Machine-learning estimates, not calculations

| Crystal | Symmetry | Case | Method | Remark | Result |
|---|---|---|---|---|---|
| monoclinic HfO2 | - | H interstitial and Mn at a site normally held by Hf side by side | ML-estimated HSE06 | - | binding energy of the complex formed via Mn_Hf(-2) + H_i(+1) → Mn_Hf–H_i(-1) 1.04 eV |
| alpha-Al2O3 | R-3c | first-neighbour pair formed by As occupying one O site and In occupying one Al site | ML-predicted HSE06 | - | complex binding energy for total charge +3 0.64 eV |
| C-type Sc2O3 | - | germanium atom occupying a scandium site paired with a P_Sc substitution | estimated HSE06 | shallow levels aren't counted | transition level above valence band (-3/-5) 5.69 eV |
| wurtzite GaN | P63mc | complex of Sn substituting for Ga and W replacing a Ga atom | surrogate HSE06 | shallow levels aren't counted | transition level above valence band (+2/+1) 2.52 eV |